Estimates for ideal, clean interfaces

## orthorhombic TiSi(110) grown on rhombohedral RbNdS₂(10-14)
estimated r²SCAN+rVV10 results
remark: this method failed a lab check: work of separation
work of separation (WoS): 0.8 J/m²

## hexagonal MgB₂(0001) grown on orthorhombic FeB(110)
estimated r²SCAN+rVV10 results
work of separation (WoS): 4.3 J/m²